Estimates from a network trained on simulations for known or invented materials (not simulated directly):

| crystal | symmetry | functional | result |
|---|---|---|---|
| SrCd2Ga6As6S3 | R3m | ML-DFT-r2SCAN | largest harvesting figure 0.32 GPa |
| MoGa6 | P21/m | ML-DFT-r2SCAN | largest atomic moment 0.336 μB |